Estimates for ideal, clean interfaces

film of orthorhombic SrHfO3(010) on defect chalcopyrite ZnIn2Se4(100) by ML-predicted r2SCAN+rVV10 -> interfacial work of separation 0.4 J/m²
K(110) in contact with La-terminated La2SiO5(010) by ML-predicted r2SCAN+rVV10 (remark: this method failed a lab check: a work of adhesion's change between two substrates) -> interfacial work of separation 0.4 J/m²
film of monoclinic NbSe3(10-1) on cubic SrO(100) by ML-predicted r2SCAN+rVV10 (remark: this method failed a lab check: work of separation) -> interfacial work of separation 0.4 J/m²
film of half-Heusler ZrCoBi(110) on orthorhombic SnS(100) by ML-predicted r2SCAN+rVV10 -> interfacial work of separation 1.1 J/m²
Mg(0001) in contact with NaF(110) by ML-predicted r2SCAN+rVV10 (remark: this method failed a lab check: a work of adhesion's change between two substrates) -> interfacial work of separation 0.5 J/m²
I4/mcm Ta2Ni(110) on Fm-3m Ni(111) by ML-predicted r2SCAN+rVV10 -> interfacial work of separation 5.4 J/m²
P6/mmm SrAg5(0001) on Fm-3m Co2MnGe(110) by ML-predicted r2SCAN+rVV10 -> interfacial work of separation 2.4 J/m²
film of antifluorite K2Te(110) on orthorhombic SrZrO3(001) by ML-predicted r2SCAN+rVV10 -> interfacial work of separation 0.7 J/m²